Machine-learning estimates, not calculations

We ran surrogate r2SCAN+rVV10 on the cubic MgAl2O4(110)/fluorite ThO2(110) interface and found that its work of separation is 1.46 J/m².

We ran surrogate r2SCAN+rVV10 on the NiSi(011) (MnP type)–RuAl(110) interface (remark: this method has passed no lab check, and failed one on pairs that react) and found that its work of separation is 3.61 J/m².

We ran surrogate r2SCAN+rVV10 on the orthorhombic BiInO3(100)/cubic ZnSe(110) interface and found that its work of separation is 0.96 J/m².

When the B2 YAg(111)/fluorite ThO2(111) interface is calculated with surrogate r2SCAN+rVV10 (remark: this method failed a lab check: work of separation), the work of separation is 1.19 J/m².

When the bcc V(110)/monoclinic CuAl(001) interface is calculated with surrogate r2SCAN+rVV10, the work of separation is 3.97 J/m².

We ran surrogate r2SCAN+rVV10 on P-3m1 MgBr2(0001) on C2221 Y3TaO7(110) and found that its work of separation is 0.32 J/m².

We ran surrogate r2SCAN+rVV10 on P4/nmm InBi(001) on Fm-3m YSb(100) and found that its work of separation is 0.49 J/m².

When R-3m RbLuSe2(10-14) on R-3m BaTiF6(11-20) is calculated with surrogate r2SCAN+rVV10, the work of separation is 0.35 J/m².